Estimated by a model fitted to DFT

[ML-estimated r2SCAN+rVV10] HfO2(210) (polar orthorhombic hafnia type)–CuAu(101) interface (remark: this method failed a lab check: a work of adhesion's change between two substrates): work of separation = 1.03 J/m²
[ML-estimated r2SCAN+rVV10] Fm-3m Cu(111)/Fm-3m PmPo(100): work of separation = 1.85 J/m²
[ML-estimated r2SCAN+rVV10] P4/nmm BiOF(001) on P2/c YTaO4(001): work of separation = 1.26 J/m²
[ML-estimated r2SCAN+rVV10] Pm-3m BaSnO3(100)/P-3m1 ThCu2P2(0001): work of separation = 1 J/m²
[ML-estimated r2SCAN+rVV10] P2/c Lu2WO6(001)/F-43m AlSb(110): work of separation = 0.82 J/m²
[ML-estimated r2SCAN+rVV10] Pm-3m YbPd(110)/F-43m ZnSe(100) (remark: this method failed a lab check: work of separation): work of separation = 1.59 J/m²
[ML-estimated r2SCAN+rVV10] Fd-3m Ge(100)/R-3m KLaTe2(01-12): work of separation = 0.94 J/m²
[ML-estimated r2SCAN+rVV10] Im-3m W(110)/P42/mnm MnF2(100) (remark: this method failed a lab check: work of separation): work of separation = 1.54 J/m²
[ML-estimated r2SCAN+rVV10] P63/mmc Na3Sb(0001)/P212121 BeO2H2(011): work of separation = 0.55 J/m²
[ML-estimated r2SCAN+rVV10] P-62m Pd2Si(11-21)/P-31m SrSb2O6(10-11) (remark: this method failed a lab check: work of separation): work of separation = 1.7 J/m²
[ML-estimated r2SCAN+rVV10] P63/mmc Ru(0001)/Cmcm ZrSi2(021): work of separation = 4.19 J/m²
[ML-estimated r2SCAN+rVV10] P63/mcm Sc5Si3(0001)/Fm-3m PtIn2(111): work of separation = 2.81 J/m²